Estimates only: a machine-learned model predicted what each named method would give, and no value below is a calculation or measurement. Some random noise has been added.

The value we adopt for the estimated r2SCAN segregation energy (negative when the best interface site is more stable than a site inside the semiconductor) of a single Ta interstitial at the junction of Pt and Si(001) (remark: an idealized interface) is -2.8 eV.
Applied to an interface holding 4.1e14 atoms/cm² of H between Ir(001) and rhombohedral perovskite-type LaAlO3(11-20) (remark: not checked against measurements), estimated r2SCAN gives the work of separation (relaxed separated slabs minus the joined interface, per unit area, with the impurity on its preferred side) as 0.8 J/m².
With the estimated r2SCAN functional, the relaxed work of adhesion for Na(110) on TaN-ended TaN(0001) (ε-TaN structure) with F impurities at 7.5e14 cm⁻² where the two meet (remark: not checked against measurements) works out to about 1.31 J/m².
Evaluating the stepwise interstitial binding energy for Ge containing the vanadium interstitial attached to a monovacancy with one Si substituted in its first shell (remark: all defects neutral) with estimated HSE06 gives 3.7 eV.
Evaluating the binding energy for the 1NN complex of substitutional Ag on the Al site with Ni on the Al sublattice in θ-Al2O3 (remark: all defects neutral) with estimated HSE06 gives about 0.7 eV.
We report the estimated HSE06 total cluster binding energy for a vacant site bordered by two Ga and one Be in substitutional positions in Ge (Fd-3m) (remark: all defects neutral) as about 2.23 eV.
For the interfacial segregation energy of an interface between alpha-FeSi2 (tetragonal) and Si(001) containing the Sn_Si substitutional defect (remark: an idealized interface), estimated r2SCAN yields -1.08 eV.
